Calculated results with some random noise added

| formula | case | functional | remark | result |
|---|---|---|---|---|
| α-quartz SiO2 | substitutional S on the O sublattice next to a F atom at an interstitial site | approximate HSE06 | - | location of ε(+1/0) above the valence band edge 2.12 eV |
| Hf0.5Zr0.5O2 in hafnia's polar orthorhombic form, with Hf and Zr in alternate (001) planes | substitutional Ga on the Hf sublattice | approximate HSE06 | some electrons of Ga_Hf(-3) may be the host's own; the host may rearrange around Ga_Hf(-3) | position of the -1/-3 level above the VBM 5.51 eV |
| h-BN | C substituting for N in the first coordination shell of B substituting for N | approximate HSE06 | - | ε(0/-1) above the valence band maximum 3 eV |
| sapphire (Al2O3) | C_Al-Ga_Al pair | approximate HSE06 | C_Al–Ga_Al(-1) has rearranged away from the named sites; C_Al–Ga_Al(-4) has rearranged away from the named sites; the host may rearrange around C_Al–Ga_Al(-4); C_Al–Ga_Al(-4) may not be converged | ε(-1/-4) referenced to the valence band edge 5.71 eV |